Estimates for ideal, clean interfaces

surrogate r²SCAN+rVV10 predicts that NbRu (110) on Sr (10-11) has a work of separation (WoS) of 2.06 J m-2.
surrogate r²SCAN+rVV10 gives Fm-3m Rh(110) on P42/mnm ZnF2(110) (remark: this method failed a lab check: work of separation) a work of separation (WoS) of 0.84 J m-2.
surrogate r²SCAN+rVV10 predicts that I4/mmm La2BiO2(103) on I41/amd WB(001) has a work of separation (WoS) of 1.59 J m-2.
surrogate r²SCAN+rVV10 predicts that FePt (001) on Ni<sub>3</sub>B (011) has a work of separation (WoS) of 4.33 J m-2.